Estimates, from a fitted model

Columns: ML-estimated volume per atom [Å³]; ML-estimated bulk modulus B [GPa]
PrH11SeC3O 10.74 16.7
Pd2Hg2OF6 14.06 73
CoC0.952O0.952N0.86Br0.14 14.10 51
BaC2(SO)2 18.52 22.0
V9H5Cl2IBO2 12.13 86
Ge4InIr2Pr4 22.1 93
P2_1/c PrCoAsH4O4 11.02 49.0
F5MnZn 12.39 73
P4_3 CH3O7PrSe 11.48 48.7
Cs2ZnSn3Te8 38.9 15.4
NbNiGe 14.18 185
Ti4MgCu3O12 9.86 203
TiZnF6 12.84 22.0
C2/c P2PdN2O7 14.27 22.1
IrSSb2Zr2 20.9 126
CPb2Se2O6 15.70 46.0
Y3AgSiS7 20.4 72
PrCsW2O8 14.87 93
Ni5Ge 11.24 191
C10H22Cl2N10NiS2 10.55 16.1
SrLu2ZrF12 13.83 63
SmH6Br3O3 15.26 22.6
TlTaO4 12.60 174
BiTe0.3Se0.7Br 30.9 24.2
K4NaClO6 16.65 31.8
C4H3ICuN2 14.22 14.3
Sr2SmNbO6 14.44 135
I4/mmm K2PdBr6 30.2 16.1
Cu2SbH9C2S3N2 12.29 18.9
Zr2CO 12.60 216
Cs3Ru2O6 20.1 39.0
Sr0.24Ba0.76TiO3 12.61 129